# Neural-network predictions for real and hypothetical materials (not simulated directly)

| formula | space group | system | method | remark | result |
|---|---|---|---|---|---|
| lutetium carbodiimide (Lu<sub>2</sub>(CN<sub>2</sub>)<sub>3</sub>) | R-3c | - | ML-r2SCAN meta-GGA | - | static permittivity 8.9 |
| Hf–La–Si–O–N glass (22.7 at.% Hf, 10.6 at.% La, 4.5 at.% Si, 46 at.% O and 16.2 at.% N) | - | - | ML-r2SCAN meta-GGA | a learned potential made the glass | static dielectric constant 21.2 |
| (1 1 1)-oriented SmCu2In surface | Fm-3m, no. 225 | - | ML-r2SCAN meta-GGA | - | work function 3.68 eV |
| MoRu3 | P63/mmc | neutral Ru vacancy, Ru-rich | ML-r2SCAN meta-GGA | - | defect formation energy 2.85 eV |
| zinc cyanamide (ZnCN<sub>2</sub>) | P6<sub>3</sub>/mmc | substitutional lithium on the zinc site (LiZn), in the growth regime where the defect forms most readily | ML-r2SCAN with HSE06 band edges | further charges may be stable | formation energy with Fermi level in mid gap 0.04 eV |
| RaCe<sub>2</sub>VO<sub>5</sub> | Immm | - | ML-HSE06 hybrid DFT | - | predicted band gap 1.01 eV |
| CdSe2 | I4/m | - | ML-r2SCAN meta-GGA | - | predicted band gap 0.87 eV |
| GeSiTe glass (atomic ratio Ge:Si:Te = 36:13:51) | - | - | ML-r2SCAN+rVV10 | a learned potential made the glass | density 5.07 g/cm³ |
| corundum-structured Al<sub>2</sub>O<sub>3</sub>(11−20)–Pd(111) interface | - | - | ML-r2SCAN+rVV10 with HSE06 band edges | - | electron barrier 3.81 eV |
| KLiMoF<sub>6</sub> | P312 | - | ML-r2SCAN meta-GGA | - | hole mass 27.7 m_e |
| SiO<sub>2</sub>/HfO<sub>2</sub> (amorphous, oxide dipole layer with Gd/Yb = 50/50) | - | - | ML-r2SCAN meta-GGA | a learned potential made the glass; this method failed a lab check; the HfO2 is largely crystalline | threshold shift -0.374 V |
| RbGeI<sub>3</sub>(110) deposited on KDyS<sub>2</sub>(10-14) | - | - | ML-r2SCAN+rVV10 with HSE06 band edges | 4f levels left out | valence offset (film less substrate) 0.82 eV |
| SrLaZn<sub>4</sub>Ag<sub>2</sub>Sn<sub>2</sub> | I2<sub>1</sub>2<sub>1</sub>2<sub>1</sub> | - | ML-r2SCAN meta-GGA | - | plasma frequency 3.74 eV |
| Rh<sub>4</sub>NbMn<sub>5</sub> | P4/mmm | - | ML-r2SCAN meta-GGA | - | plasma frequency 3.52 eV |
| Li<sub>2</sub>MnGe | I4/mmm | neutral vacancy on the germanium sublattice (VGe), under germanium-rich conditions | ML-r2SCAN meta-GGA | - | defect formation energy 2.19 eV |
| (041)-oriented LaCoNi<sub>2</sub> surface | Cmcm | - | ML-r2SCAN meta-GGA | - | work function 3.24 eV |